glassy Ga0.49Zn0.34In0.17O1.33 by ML-r2SCAN+rVV10 (remark: a learned potential made the glass) => Young's modulus 103 GPa
RbNa2Cu3As2 (R-3m), (11-20) surface by ML-r2SCAN => ionization energy 3.00 eV
NaSbO3–KTa0.25Nb0.75O3 heterointerface, coherently strained to (001)-oriented PbZr0.5Ti0.5O3 by an ML model of a dielectric-dependent hybrid + spin-orbit coupling (remark: this method failed a lab check) => electron barrier from the first layer into the second 0.77 eV
crystalline Zr3Mn electrode on a-ZrO2 by ML-r2SCAN (remark: a learned potential made the glass; this method failed a lab check) => effective work function 3.61 eV
ZnW2O7 (P21), F replacing O by ML-r2SCAN with HSE06 band edges (remark: further charges may be stable) => transition level above valence band (0/-1) 3.95 eV
CsCdVO4 (Cmcm) by ML-GW (G0W0 from r2SCAN) => estimated band gap 5.49 eV
Cu2HgSnTe2S2 (P1) by ML-HSE06 => estimated band gap 0.60 eV
BL KGe3Cu3O3 by ML-r2SCAN+rVV10 (remark: this method failed a lab check) => work of separation 0.352 J/m²
glassy Ta0.47Al0.25La0.22Si0.06O2 by ML-r2SCAN (remark: a learned potential made the glass) => static dielectric constant 16.1
AlSb(110) [F-43m]/SrGd2O4(100) [Pnma] junction, coincidence cell 2 by ML-r2SCAN+rVV10 with HSE06 band edges (remark: 4f levels left out) => valence offset (film less substrate) 2.08 eV
TiCo3 (I4/mmm), titanium–cobalt anti-site defect pair, charge: 0 by ML-r2SCAN => energy to exchange two nearby atoms 0.78 eV
Cs3Tl2InO6 (C2/m) by ML-r2SCAN => estimated band gap 1.48 eV
C6H19N4O7P (P21) by ML-r2SCAN+rVV10 => hole mass 17.7 m_e
Cr3Si/c-BN(001) interface by ML-r2SCAN => interface energy 4.44 J/m²
ZrRuH3 (Cmcm) by ML-r2SCAN+rVV10 => bulk modulus 175 GPa
LaAuSe3 (Pbcm) by ML-TASK => estimated band gap 0.91 eV